Crystal  Space group  Case  Method  Remark  Result
Cu2ZnGeTe4(001)/BaCu2O2(001) heterostructure  -  -  ML-r²SCAN+rVV10 with HSE06 band edges  -  valence band lineup (Cu2ZnGeTe4 measured from BaCu2O2) 0.86 eV
ScBa2Al  I-4m2  (101) surface  ML-r²SCAN  -  γ_surf 0.47 J m⁻²
CaMg2Fe(PO4)3  No. 82  diffusion of interstitial calcium, ion charge: 2, path: the easiest  ML-HSE06 on a learned potential's paths  -  diffusion energy barrier 0.61 eV
(100)-oriented CoIr5Ga6 surface  No. 65  -  ML-r²SCAN  -  work function φ 4.94 eV
monolayer antimonene on Mg(0001)  -  -  ML-r²SCAN+rVV10  -  unrelaxed work of separation W_sep 0.48 J m⁻²
ScMg4In8  I4/mmm  -  ML-r²SCAN  -  shear modulus μ 13.4 GPa
ZnS0.5Te0.5/Al0.5625Ga0.4375P0.1875Sb0.8125 heterojunction grown on ZnSe(001)  -  -  ML-HSE06 + SOC  this method failed a lab check  conduction band lineup (Al0.5625Ga0.4375P0.1875Sb0.8125 measured from ZnS0.5Te0.5) -0.31 eV
ZnSe2  No. 58  at 300 K  ML-r²SCAN  -  κ_L (isotopically pure) 1.72 W/(m K)
a-Al0.62Mg0.2Ge0.18Ox  -  -  ML-r²SCAN with HSE06's shift  a learned potential made the glass; this method failed a lab check  predicted Tauc gap 4.70 eV
AgBiI4  P4122  -  ML-r²SCAN+rVV10  -  incompressibility 15.8 GPa
PdSe2  C2/c  (10-1) surface  ML-r²SCAN  -  IP 5.41 eV
SnMnTe2  No. 6  Mn_Sn + Sn_Mn antisite pair, charge: 0  ML-r²SCAN+rVV10  -  E_f (close antisite pair) 0.23 eV
Ce(001) deposited on SrO-terminated cubic perovskite-structured SrTiO3(001)  -  -  ML-r²SCAN+rVV10 with HSE06 band edges  -  n-type Schottky barrier 0.01 eV
(100)-oriented MgZr2Ga2 surface  No. 127  -  ML-r²SCAN  -  work function φ 3.94 eV
Y6WO12  No. 148  O_{i} defect  ML-r²SCAN with HSE06 band edges  further charges may be stable  (+1/0) CTL above the VBM 1.06 eV
WS4O14  No. 14  neutral V_{O} defect, O-rich  ML-r²SCAN+rVV10  -  defect formation energy 1.89 eV